crystal  space group  system  method  remark  result
Be2Si2As3P  C2  aluminum replacing beryllium (Al_Be), in the growth that favours it most  ML-r2SCAN with HSE06 band edges  further charges may be stable  formation energy with Fermi level in mid gap 0.48 eV
Ca2PbI6  R3  -  ML-r2SCAN+rVV10  -  bulk modulus 13.2 GPa
Cd6Al7O16  I-43d  -  ML-r2SCAN  -  shear modulus 39.5 GPa
amorphous In65Ge25Zn10 oxide  -  -  ML-r2SCAN  a learned potential made the glass  static dielectric constant 14.0
Sc2Ga4WO12 (10-11) surface  R-3  -  ML-r2SCAN  -  ionization energy 7.27 eV
AgCuCdSiSe4  I-4  magnesium replacing copper (Mg_Cu)  ML-HSE06  further charges may be stable  transition level above valence band (+1/0) 1.34 eV
Ge0.41Se0.37As0.22 glass  -  -  ML-r2SCAN+rVV10  a learned potential made the glass  Young's modulus 32.9 GPa
BP3O6N2  C2  (10-2) surface  ML-r2SCAN+rVV10  -  ionization energy 7.72 eV